Q: What does ML-r²SCAN+rVV10 give for AlN(10-10) [P6$_{3}$mc] covered by Hf$_{2}$Si(101) [I4/mcm] (remark: this method failed a lab check)?
A: The work of separation W$_{sep}$ is 2.48 J/m².

Q: What does ML-r2SCAN give for orthorhombic Cu$_{2}$SiZr (Cmcm)?
A: The heat of formation is -0.48 eV/atom.

Task: estimate the ML-r2SCAN result for monoclinic AgO$_{6}$P$_{2}$Rb (P2$_{1}$/c).
Answer: effective mass of electrons 0.57 m_e

Q: What does ML-r2SCAN give for the (331) surface of MgZnO2 (Fd-3m)?
A: The ionization potential is 5.14 eV.

Task: estimate the ML-r²SCAN with hybrid band edges result for amorphous DyInO3 on 4H-SiC (remark: a learned potential made the glass; this method failed a lab check; 4f levels left out).
Answer: conduction band offset (CBO, DyInO$_{3}$ minus 4H-SiC) -1.44 eV

Q: What does ML-r²SCAN+rVV10 give for Rb2SrCaCl6 (P21)?
A: The effective mass of electrons is 0.45 m_e.

Q: What does an ML model of a learned potential give for amorphous Si$_{0.49}$Y$_{0.41}$Al$_{0.1}$O$_{x}$N$_{y}$ (N/(N+O) = 0.37)?
A: The ρ is 3.93 g/cm3.

Q: What does ML-r²SCAN+rVV10 with HSE06 band edges give for Ti$_{2}$AlC(0001) [P6$_{3}$/mmc] deposited on YOF(0001) [R-3m] (remark: this method failed a lab check)?
A: The φ$_{Bn}$ is 1.54 eV.

Q: What does ML-r2SCAN give for a solid solution of niobium in gold at a temperature of 800 K?
A: The GB segregation free energy is -0.19 eV.

Q: What does ML-r²SCAN with HSE06 band edges give for TiRu on InAlAs2(001) (remark: this method failed a lab check)?
A: The φ$_{Bn}$ is 0.56 eV.

Task: estimate the ML-r²SCAN+U result for triclinic O$_{24}$P$_{6}$Sb$_{3}$V (P-1).
Answer: modulus of rigidity 48.2 GPa

Q: What does ML-r2SCAN give for BiTi/Al$_{2}$O$_{3}$ (remark: a learned potential made the glass; this method failed a lab check)?
A: The effective work function is 4.11 eV.

Task: estimate the ML-r2SCAN result for Hf6Ag2GeSe15 (Pc).
Answer: modulus of rigidity 17.9 GPa

Task: estimate the ML-r2SCAN result for rhombohedral CoSi$_{2}$Y (R-3m).
Answer: incompressibility 130 GPa

Task: estimate the ML-r2SCAN result for Pt and Zn on each other's sites in Ca2Pt9Zn3 (C222) (charge: 0).
Answer: ΔE for site exchange of a nearby atom pair 0.70 eV

Q: What does ML-r2SCAN give for hexagonal gadolinium indate(11-20) surface?
A: The ionization potential is 5.80 eV.